Estimates for ideal, clean interfaces

ML-r2SCAN+rVV10 run on Fm-3m Be2C(111) on P63mc CdS(0001)A finished: interfacial work of separation = 0.6 J m⁻²
ML-r2SCAN+rVV10 run on cubic Ti2C(111)/cubic HfMo2(111) junction finished: interfacial work of separation = 5.69 J m⁻²